Predictions of a model fitted to DFT for known or invented materials (not calculations).

With ML-DFT-HSE06, we obtain for NaBiO3 (sodium bismuthate) (Pccn) an estimated minimum vertical band gap in the presence of SOC of 1.61 eV. Calculations on Ti3Tc2Cu (P4/mmm) with ML-DFT-r2SCAN yield an elastic stiffness C66 of 59.6 GPa. With ML-r²SCAN+rVV10, we obtain for Ba9Sr9Ir4 (Imm2) a crystal binding energy relative to isolated atoms of 3.11 eV/atom. Calculations on LaIrInHf (R3m) with ML-DFT-r2SCAN yield a formation energy E_f calculated with spin–orbit coupling (SOC) of -0.67 eV/atom. With ML-HSE06 + spin-orbit coupling, we obtain for CdSSe (Se content 56.25%)/AlGaSb (Al content 62.5%) on GaSb(001) an estimated energy gap of the second layer of 1.31 eV. Calculations on Ca4RuAl (C2/c) with ML-DFT-r2SCAN yield a CIELAB lightness L* of 79.5. Calculations on LiHg2AlS4 (I-4) with ML-DFT-r2SCAN yield a r2SCAN gap without SOC of 1.80 eV. Calculations on CoH2RhSe2O2 (Pmn21) with ML-DFT-r2SCAN yield a me* along c of 2.08 m_e. With ML-DFT-r2SCAN, we obtain for a neutral O vacancy in Ca3HfSiO7 (I4/mmm) a vacancy-induced change in total magnetic moment of 0.001 Bohr magnetons. Calculations on AlAsSb (Sb content 6.25%)/InGaP (In content 37.5%) on AlAs0.625Sb0.375(110) with ML-HSE06 + spin-orbit coupling yield an estimated energy gap of the second layer of 1.16 eV. Calculations on Ti8InGa7Ge7Te (Pnma) with ML-DFT-r2SCAN yield an elastic stiffness C66 of 87.1 GPa. Calculations on TlPuVO6 (C2) with ML-HSE06+D3 yield an estimated band gap with SOC of 2.86 eV.